Estimates from a network trained on simulations for possibly hypothetical materials

tetragonal TaTl₂RbO₄ (I-42m, No. 121) by ML-r2SCAN → high-frequency dielectric constant ε_∞ (r2SCAN) 3.8
YVO4 (I41/amd) by ML-HSE06 → high-frequency dielectric constant ε_∞ 3.8
NH4GdP4O12 (C2/c) by ML-HSE06 → high-frequency dielectric constant ε_∞ 2.5
orthorhombic SnRhS (Pbca, No. 61) by ML-r2SCAN → high-frequency dielectric constant ε_∞ (r2SCAN) 23
triclinic Sr₄Na₄As₃P₉O₃₆ (P1, No. 1) by ML-r²SCAN and HSE06 → high-frequency dielectric constant ε_∞ 2.5
monoclinic VNaP₂Se₆ (C2, No. 5) by ML-r2SCAN → high-frequency dielectric constant ε_∞ (r2SCAN) 7.2
Ca3Ni2SeO7 (R-3) by ML-r2SCAN → high-frequency dielectric constant ε_∞ 4.6
monoclinic Li₃Ra₉Si₆SbN₁₆ (C2, No. 5) by ML-r2SCAN → high-frequency dielectric constant ε_∞ (r2SCAN) 5.4
orthorhombic AgCl (silver chloride) (Cmcm, No. 63) by ML-r²SCAN and r²SCAN+rVV10 → high-frequency dielectric constant ε_∞ 4.5
monazite-type praseodymium phosphate by ML-r2SCAN → high-frequency dielectric constant ε_∞ 3.3
Cs2HgGeTe4 (C2) by ML-r2SCAN → high-frequency dielectric constant ε_∞ (r2SCAN) 6.2
monoclinic InTl₄Ta₂LaS₁₀ (C2/m, No. 12) by ML-r2SCAN → high-frequency dielectric constant ε_∞ (r2SCAN) 7.7